At the ML-r2SCAN level, Ti4P3 on AlN(000-1) shows an interface energy of 2.22 J m⁻².
According to ML-r2SCAN, Sn on InGaAs2(001) has an interface energy of 0.34 J m⁻².